Provenance: each value below was estimated by a machine-learned model emulating the named method, and none was calculated or measured. Some random noise has been added.

The ML-predicted HSE06 data give the pair binding strength (energy by which the neutral pair lies below its separate neutral constituents) for substitutional Pt on the Be site with a single O interstitial as its nearest neighbour in wurtzite BeO as about 6.1 eV.
ML-predicted HSE06 puts the pairwise binding energy for the Cr interstitial directly beside the F_Si substitutional defect in SiGe, ordered as zinc blende (the real alloy is random) (remark: all defects neutral) at 1.9 eV.
Based on ML-predicted HSE06, the binding energy (cost of moving the two defects far apart, all species neutral) for the first-neighbour pair formed by C at a site normally held by As and Ag substituting for In in In0.5Ga0.5As, with In and Ga in alternate (001) planes (the real alloy is mostly random) is estimated at -0.4 eV.
For the neutral-interstitial binding energy of the N interstitial bound to a cluster of four Al substituted next to a vacancy in Si (Fd-3m), ML-predicted HSE06 yields about 5.33 eV.
The ML-predicted r2SCAN prediction for the solute segregation energy (energy with the dopant at its preferred interface site less that with it in the semiconductor) of an extra H atom between lattice sites at the interface between PtIn2 (relaxed from COD 9009697) and Si(111) (remark: an idealized interface) is about -1.2 eV.
Question: For one C atom in place of a host Te atom and a single La atom replacing Cd on neighbouring sites in zinc-blende CdTe, what is the binding energy (separated minus paired, all defects neutral) in ML-predicted HSE06? Answer: 1.9 eV.
We report the ML-predicted r2SCAN+rVV10 interfacial work of separation (both surfaces relaxed, impurity retained by the one that binds it more strongly) for Sb(0001) on Sr-ended SrMoO3(001) (cubic perovskite structure) with 9.6 atoms/nm² of Mn where the two meet (remark: this method has passed no lab check, and failed one on pairs that react) as about 0.8 J/m2.
Within ML-predicted r2SCAN, the energy of segregation (dopant at the optimal interface site minus dopant in the semiconductor) for a substitutional S atom at the interface between Pd3B and Si(001) (remark: an idealized interface) comes to about -2.5 eV.
In this work, the bulk-to-interface transfer energy (dopant energy at the best interface site minus that in the semiconductor) for Pt at an interstitial site at the interface of Hf2Cu on Si(110) (remark: an idealized interface) at the ML-predicted r2SCAN level is -3.0 eV.
Here the neutral-pair binding energy for an extra Zr atom between lattice sites in the first coordination shell of one Sr atom in place of a host Si atom in SiGe, ordered as zinc blende (the real alloy is random) is given by ML-predicted HSE06 as 3.1 eV.
We report the ML-predicted r2SCAN interfacial dopant segregation energy for one Nb atom in an interstitial position at the junction of Cd and Si(111) (remark: an idealized interface) as -1.01 eV.
ML-predicted r2SCAN predicts the interface segregation energy for a single Pd interstitial at an interface site in the ScSi (CrB type)/Si(111) stack (remark: an idealized interface) to be -1.12 eV.
